According to ML-DFT (r2SCAN), cubic Rh3Sr4 in I-43d, No. 220 has an interband ε2 averaged over 800–2500 nm of 21.4.

At the ML-r2SCAN+U level, monoclinic CoY2CO6 in P21/c, No. 14 shows a mean sound speed of 4.03 km/s.

According to ML-r2SCAN shifted to the HSE06 gap, Ca2WO5 in Pnma has a real refractive index (589 nm) of 2.14.

At the ML-DFT (r2SCAN) level, rhombohedral W3Y2Ba6O18 in R-3m, No. 166 shows an effective hole mass for density of states calculations of 6.7 mₑ.

According to ML-DFT (r2SCAN), RbSn(NO2)3 in R3 has an intensity of the strongest infrared line of 2610 km/mol.

According to ML-r2SCAN+rVV10, CuZn(110) on ThO2(111) (fluorite structure) (remark: this method failed a lab check) has a work of adhesion (capped at twice the metal surface energy) of 0.77 J/m^2.

According to ML-r2SCAN+rVV10, Li(110) deposited on fluorite-structured NiSi2(111) (remark: this method failed a lab check) has a work of adhesion (capped at twice the metal surface energy) of 1.08 J/m^2.

At the ML-DFT (r2SCAN) level, triclinic Rh15V2Al16Mg3La2 in P1, No. 1 shows an interband contribution to ε2 at 1.5 eV of 28.0.

At the ML-DFT (r2SCAN) level, Ba2WO5 in Pnma shows an electron effective mass along [001] of 4.4 mₑ.

At the ML-r2SCAN with HSE06 band edges level, Al on Si's site in Ag2ZnSiPd3S in Cm (remark: further charges may be stable) shows an Ec − ε(1+/0) of 0.66 eV.

At the ML-DFT (r2SCAN) level, CaIr2GeP in I4mm shows an elastic stiffness constant C44 of 68.2 GPa.

At the ML-r2SCAN with spin–orbit coupling level, Ge4H3N3 in Pc shows a spin splitting of the valence band of 0.70 meV.